## CdS0.3125Te0.6875/Zn0.1875Mg0.8125Te on InAs(001)
ML-HSE06+SOC results
estimated energy gap of CdS0.3125Te0.6875: 1.10 eV

## In0.4375Ga0.5625As/In0.6875Ga0.3125As0.3125P0.6875 interface, pseudomorphic on In0.5625Ga0.4375As(001)
ML-HSE06+SOC results
estimated energy gap of In0.4375Ga0.5625As: 0.62 eV

## MgS/ZnS0.6875Se0.125Te0.1875 interface, pseudomorphic on GaAs0.875Sb0.125(001)
ML-HSE06+SOC results
estimated energy gap of MgS: 4.52 eV

## InAs/In0.4375Ga0.5625As0.8125P0.1875 interface, pseudomorphic on In0.625Ga0.375P(001)
ML-HSE06+SOC results
estimated energy gap of InAs: 0.336 eV

## Al0.4375Ga0.5625As0.75P0.25/Ge interface, pseudomorphic on GaAs(110)
ML-HSE06+SOC results
estimated energy gap of Al0.4375Ga0.5625As0.75P0.25: 1.96 eV

## Hg0.5Cd0.5S/In0.1875Ga0.8125As0.6875Sb0.3125 interface, pseudomorphic on Si(001)
ML-HSE06+SOC results
estimated energy gap of Hg0.5Cd0.5S: 0.95 eV

## In0.4375Al0.5625As/Zn0.375Mg0.625Se0.875Te0.125 interface, pseudomorphic on InP(110)
ML-HSE06+SOC results
estimated energy gap of In0.4375Al0.5625As: 1.49 eV

## Al0.4375Ga0.5625As/Si0.5Ge0.5 interface, pseudomorphic on GaAs(110)
ML-HSE06+SOC results
estimated energy gap of Al0.4375Ga0.5625As: 1.91 eV

## In0.5Al0.5As/InP interface, pseudomorphic on InAs(110)
ML-HSE06+SOC results
estimated energy gap of In0.5Al0.5As: 0.84 eV

## InAs/In0.5625Al0.4375As0.4375Sb0.5625 interface, pseudomorphic on GaSb(001)
ML-HSE06+SOC results
estimated energy gap of InAs: 0.259 eV

## In0.0625Al0.9375N/Al0.125Ga0.875N interface, pseudomorphic on GaN(10−10)
ML-HSE06+SOC results
estimated energy gap of In0.0625Al0.9375N: 4.54 eV

## AlAs0.0625Sb0.9375/Al0.125Ga0.875As0.125Sb0.875 on In0.125Al0.875Sb(001)
ML-HSE06+SOC results
estimated energy gap of AlAs0.0625Sb0.9375: 1.45 eV

## In0.1875Ga0.8125As0.25Sb0.75/InAs0.8125Sb0.1875 interface, pseudomorphic on GaSb(001)
ML-HSE06+SOC results
estimated energy gap of In0.1875Ga0.8125As0.25Sb0.75: 0.309 eV

## GaP/Si0.125Ge0.875 interface, pseudomorphic on GaAs0.625P0.375(110)
ML-HSE06+SOC results
estimated energy gap of GaP: 1.96 eV

## Al0.6875Ga0.3125As/In0.0625Al0.0625Ga0.875As interface, pseudomorphic on GaSb(001)
ML-HSE06+SOC results
estimated energy gap of Al0.6875Ga0.3125As: 0.85 eV

## InAs0.9375Sb0.0625/In0.0625Ga0.9375As0.25Sb0.75 on InAs0.625Sb0.375(001)
ML-HSE06+SOC results
estimated energy gap of InAs0.9375Sb0.0625: 0.115 eV

## GaSb/In0.0625Al0.9375As on InAs0.625Sb0.375(110)
ML-HSE06+SOC results
estimated energy gap of GaSb: 0.342 eV

## Al0.5625Ga0.4375N/In0.1875Ga0.8125N interface, pseudomorphic on GaN(10−10)
ML-HSE06+SOC results
estimated energy gap of Al0.5625Ga0.4375N: 4.04 eV

## In0.0625Al0.0625Ga0.875N/In0.125Al0.375Ga0.5N interface, pseudomorphic on AlN(0001)
ML-HSE06+SOC results
estimated energy gap of In0.0625Al0.0625Ga0.875N: 3.07 eV

## In0.875Al0.125P/In0.125Al0.3125Ga0.5625As interface, pseudomorphic on InP(001)
ML-HSE06+SOC results
estimated energy gap of In0.875Al0.125P: 1.59 eV

## MgS0.875Te0.125/CdS interface, pseudomorphic on InP(001)
ML-HSE06+SOC results
estimated energy gap of MgS0.875Te0.125: 3.42 eV

## Si0.40625Ge0.5Sn0.09375/Ge0.9375Sn0.0625 interface, pseudomorphic on Ge(110)
ML-HSE06+SOC results
estimated energy gap of Si0.40625Ge0.5Sn0.09375: 0.79 eV

## InP/In0.75Al0.25As0.6875P0.3125 interface, pseudomorphic on In0.375Ga0.625As(001)
ML-HSE06+SOC results
estimated energy gap of InP: 1.40 eV

## In0.1875Al0.625Ga0.1875As0.25Sb0.75/In0.5Al0.0625Ga0.4375As interface, pseudomorphic on InAs(001)
ML-HSE06+SOC results
estimated energy gap of In0.1875Al0.625Ga0.1875As0.25Sb0.75: 1.28 eV